Task: estimate the ML-r2SCAN meta-GGA result for Mn6LaSi4 (No. 187) (remark: probably metallic, and in good metals electrons carry most of the heat).
Answer: κL,min 1.19 W/(m K)